Machine-learning estimates, not calculations

ML-estimated r2SCAN+rVV10 run on Bi (0001) on pseudobrookite-structured Ta3N5 (011) (remark: this method failed its lab check) finished: work of separation W_sep = 0.64 J m⁻²
ML-estimated r2SCAN+rVV10 run on cubic Mo3Ge (110)/cubic Al (111) finished: work of separation W_sep = 4.44 J m⁻²
ML-estimated r2SCAN+rVV10 run on Pb (111) on Li-terminated γ-LiAlO2-structured LiAlO2 (101) (remark: this method failed a lab check: a work of adhesion's change between two substrates) finished: work of separation W_sep = 0.35 J m⁻²
ML-estimated r2SCAN+rVV10 run on Cmcm YGe(010) on P-3m1 MgBr2(0001) (remark: this method failed a lab check: work of separation) finished: work of separation W_sep = 0.38 J m⁻²